At the ML-DD-RSH-CAM with spin-orbit coupling level, Na3AuO3 (P42/mnm) shows an estimated band gap of 5.22 eV.

At the ML-r2SCAN, without spin-orbit coupling, over all directions level, CaMg$_7$Si$_8$O$_{24}$ (No. 1) shows an effective mass of electrons of 0.47 m₀.

According to ML-r2SCAN, Mg$_3$AuZn$_8$ (No. 160) has a modulus of elasticity in shear of 41.4 GPa.

According to ML-r2SCAN, the (111) surface of TiGeSb (P4/nmm) has a DFT-r2SCAN adsorption energy of atomic fluorine of -1.59 eV.